Estimated by a model fitted to DFT

According to ML-r²SCAN+rVV10, I4/mmm La2BiO2(101) on P-3m1 MgCl2(0001) (remark: this method failed a lab check: work of separation) has a work of separation of 0.39 J/m².

At the ML-r²SCAN+rVV10 level, P2/c GdTaO4(010) on Pnma YF3(101) shows a work of separation of 0.89 J/m².

At the ML-r²SCAN+rVV10 level, P-3m1 La2O2S(0001) on P-3m1 TiS2(0001) shows a work of separation of 0.44 J/m².

At the ML-r²SCAN+rVV10 level, NiAl(110) on a Bi2O3(010) substrate (remark: this method failed a lab check: a work of adhesion's change between two substrates) shows a work of separation of 0.87 J/m².

At the ML-r²SCAN+rVV10 level, Fm-3m Al(111) on I4_1/amd SrCu2O2(100) (remark: this method failed a lab check: work of separation) shows a work of separation of 1.56 J/m².

According to ML-r²SCAN+rVV10, Cmcm Y3Ge4(001) on R-3m Ba3Nb2O8(0001) (remark: this method failed a lab check: work of separation) has a work of separation of 1.09 J/m².

According to ML-r²SCAN+rVV10, Pnma NiSi(001) on P6_3/mcm Ta5N6(10-10) has a work of separation of 3.29 J/m².

According to ML-r²SCAN+rVV10, Fm-3m ZrO2(110) on Pnma ScAlO3(100) has a work of separation of 2.42 J/m².

At the ML-r²SCAN+rVV10 level, Fm-3m Pt(100) on P4/mmm K2PtCl4(001) (remark: this method failed a lab check: work of separation) shows a work of separation of 0.33 J/m².

According to ML-r²SCAN+rVV10, Pm-3m ScPd3(111) on Pm-3m VTc(111) has a work of separation of 3.59 J/m².

According to ML-r²SCAN+rVV10, Fm-3m DyH2(110) on P4_2/mnm MgF2(110) (remark: this method failed a lab check: work of separation) has a work of separation of 0.9 J/m².

At the ML-r²SCAN+rVV10 level, P6_3/mmc MoTe2(0001) on C2/m ZnV2O6(001) shows a work of separation of 0.23 J/m².

According to ML-r²SCAN+rVV10, Pm-3m NbRh3(111) on I4/mmm ZrAl3(001) has a work of separation of 4.64 J/m².

At the ML-r²SCAN+rVV10 level, Pna2_1 ZnSiN2(010) on P2_1 HfZrO4(001) [ferroelectric hafnia (100)] shows a work of separation of 3.13 J/m².

At the ML-r²SCAN+rVV10 level, Pm-3m TbHg(110) on Im-3m Ta(110) shows a work of separation of 3.03 J/m².

According to ML-r²SCAN+rVV10, Fm-3m CoSi2(110) on P-3m1 MgCl2(0001) (remark: this method failed a lab check: work of separation) has a work of separation of 0.26 J/m².

According to ML-r²SCAN+rVV10, Fm-3m Co2MnSi(110) on P63/mmc MnSb(10-10) has a work of separation of 2.78 J/m².

At the ML-r²SCAN+rVV10 level, Pm-3m ThTe(110) on R-3m KLaO2(10-14) (remark: this method failed a lab check: work of separation) shows a work of separation of 0.96 J/m².

According to ML-r²SCAN+rVV10, P-6m2 MoP(10-10) on P4_2/mnm TaO2(110) has a work of separation of 1.38 J/m².

At the ML-r²SCAN+rVV10 level, Im-3m W(110) on I4/mmm Ba2ZrS4(001) (remark: this method failed a lab check: work of separation) shows a work of separation of 1.58 J/m².

At the ML-r²SCAN+rVV10 level, Fm-3m Co2MnSn(100) on P-3m1 Pr2O2S(0001) (remark: this method failed a lab check: work of separation) shows a work of separation of 1.86 J/m².

At the ML-r²SCAN+rVV10 level, I-42d SiO2(101) on Pnnm FeSe2(001) shows a work of separation of 1.42 J/m².

At the ML-r²SCAN+rVV10 level, P6/mmm NdGa2(0001) on P-31c Ti3O(0001) shows a work of separation of 3.08 J/m².

According to ML-r²SCAN+rVV10, P4/nmm Ta2Se(001) on Pm-3n V3Sn(100) has a work of separation of 1.66 J/m².

At the ML-r²SCAN+rVV10 level, Im-3m Ta(110) on Fddd Ag2SeO4(011) (remark: this method failed a lab check: work of separation) shows a work of separation of 4.69 J/m².

According to ML-r²SCAN+rVV10, Fm-3m Ar(111) on P63/mmc WS2(0001) has a work of separation of 0.12 J/m².

At the ML-r²SCAN+rVV10 level, K(110) on a NbC(110) substrate (remark: this method has passed no lab check, and failed one on pairs that react) shows a work of separation of 1.15 J/m².

According to ML-r²SCAN+rVV10, P6_3mc ZnO(11-20) on I4/mmm BaO2(001) has a work of separation of 1.33 J/m².

At the ML-r²SCAN+rVV10 level, P6_3/mmc Tm(10-10) on P4_2/n Zr3Ge(100) shows a work of separation of 2.8 J/m².

According to ML-r²SCAN+rVV10, Pm-3m RbGeI3(110) on Fd-3m ZnGa2O4(110) has a work of separation of 0.56 J/m².

According to ML-r²SCAN+rVV10, Fd-3m LiZn(111) on P-31m InSiTe3(0001) (remark: this method failed a lab check: work of separation) has a work of separation of 1.07 J/m².

According to ML-r²SCAN+rVV10, Cmcm CaAg(111) on P6_322 Ni3N(11-21) has a work of separation of 2.65 J/m².